{"formula": "Sc₃Bi₅O₁₂", "sg": "#217", "xc": "ML-hybrid DFT (HSE06)", "predicted band gap [eV]": 4.1}
{"formula": "AlTlPt₅", "sg": "#123", "xc": "ML-hybrid DFT (HSE06)", "predicted band gap [eV]": 0.0}
{"formula": "WMn₂O₅", "sg": "#14", "xc": "ML-hybrid DFT (HSE06)", "predicted band gap [eV]": 3.0}
{"formula": "InAsSe", "sg": "Pbam", "xc": "ML-HSE06 with spin-orbit coupling", "predicted band gap [eV]": 1.3}